Rh6GeCr4Sn [R-3m] by ML-DFT (r2SCAN) -> atomic volume 14.2 Å^3/atom
La3RhIn3Sn2 [P-62m] by ML-DFT (r2SCAN) -> Young's modulus 101 GPa
RbTaIn9Ni3O21 [C2/m] by ML-hybrid DFT (HSE06) -> refractive index n 2.12
LaZrAg [Cmcm] by ML-DFT (r2SCAN) -> ρ_calc 7.19 g/cc
P6_3/mmc Ti2GaN(0001) on a C2/m ZnV2O6(201) substrate by ML-r2SCAN+rVV10 -> d_min (film–substrate) 1.96 angstrom
RbCoRhS3 [P2_1/m] by ML-r2SCAN shifted to the HSE06 gap -> 589 nm birefringence 0.84
NH4AlGeO4 [Cc] by ML-DFT (r2SCAN) -> energy offset between the first and second valence bands 0.009 eV
Y3Al5SiCSe3 [Pmmm] by ML-DFT (r2SCAN) -> wavelength of the dip in reflectivity 471 nm
LaMnS4 [P4/nmm] by ML-r2SCAN+rVV10 -> maximum local moment m_max 2.90 Bohr magnetons
Zr2O3F2 [Cmmm] by ML-hybrid DFT (HSE06) -> predicted direct band gap 5.78 eV
LaCrO3 [Pnma] by ML-r2SCAN+U shifted to the HSE06 gap -> static index of refraction (electronic only) 2.15
TmGeAl2 [C2/m], (110) surface by ML-DFT (r2SCAN) -> scalar surface stress ½ Tr f (positive if tensile) 0.97 N/m